Estimated by a model fitted to DFT

| compound | case | method | result |
|---|---|---|---|
| theta-aluminum(III) oxide | N-S pair (N_O–S_O) | ML-predicted HSE06 hybrid DFT | binding energy E_b for Fermi energy at mid-gap (positive means attraction) 0.05 eV |
| gallium monoarsenide | Cu-K pair (Cu_Ga–K_Ga) | ML-predicted HSE06 hybrid DFT | binding energy E_b for (Cu_Ga–K_Ga)′′′ formed from Cu_Ga′′ + K_Ga′ (positive means attraction) -0.11 eV |